# Output of a DFT surrogate for known or invented materials

Crystal, Space group, System, Theory, Remark, Result
Ba3TeO2, Immm, -, ML-r2SCAN+rVV10, -, me* 0.48 m₀
"Al2O3 with a crystalline Mo3Nb overlayer, with 4.5 interfacial O atoms per nm²", -, -, ML-r2SCAN meta-GGA, a learned potential made the glass; this method failed a lab check, "Φm,eff 4.44 eV"
Sr9Y6Al6Ru2Tc2O35, C2/m, -, ML-r2SCAN meta-GGA, -, bulk modulus 175 GPa
HgZnTe2, P-4m2, "Zn migration by the interstitial mechanism, charge: 2, path: the easiest", ML-r2SCAN+rVV10 on a learned potential's paths, -, activation energy for migration 0.58 eV